Calculated results with some random noise added

tungsten diselenide in P63/mmc, interstitial B diffusion, bulk 2H, 1+ charge state | approximate r²SCAN | migration barrier in the (0 0 1) plane: 0.68 eV
YAG in Ia-3d, interstitial Hf diffusion, garnet, 2+ charge state | approximate r²SCAN | three-dimensional migration energy: 2.13 eV